Formula	Space group	Functional	Remark	top zone-centre optical mode [cm^-1]
Zn2IrMg	Cmcm	ML-DFT-r2SCAN	without LO-TO splitting	276